In place of calculations or measurements, all entries below give a machine-learned model's estimate of what the named method would yield. Some random noise has been added.

The estimated HSE06 value of the association energy (energy released on pairing, with all species neutral) for a defect pair in SiGe, ordered as zinc blende (the real alloy is random) with F at a site normally held by Ge next to Pt at an interstitial site is 2.6 eV.
Estimated HSE06 predicts the total binding energy (neutral cluster relative to all its separate neutral parts, positive if bound) for the vacancy-dopant cluster GaMg3V in germanium to be 4.0 eV.
Based on estimated HSE06, the pair binding energy (energy of the isolated neutral defects minus that of the neutral pair) for a defect pair in Ge with one vanadium atom in place of a host Ge atom next to As on a host lattice site is estimated at 1.14 eV.
Here the energy of segregation (dopant at the optimal interface site minus dopant in the semiconductor) for an extra N atom between lattice sites at the boundary between Si(111) and a film of Mo (remark: an idealized interface) is given by estimated r2SCAN as -1.33 eV.
Using estimated r2SCAN, we find that the segregation energy (negative when the best interface site is more stable than a site inside the semiconductor) for one B atom in place of a host Ge atom at the plane of contact between TiGe2 and Ge(111) (remark: an idealized interface) is -0.33 eV.
The binding energy (drop in energy from two distant neutral defects to one neutral pair) that estimated HSE06 assigns to substitutional Ca on the Si site immediately neighbouring S at a site normally held by Si in SiGe is about 1.7 eV.
What does estimated HSE06 give for the interstitial detachment energy (cost of moving the added interstitial far from the cluster, all species neutral) of germanium containing the Fe_i defect attached to a cluster of three In substituted next to a vacancy? 1.8 eV.
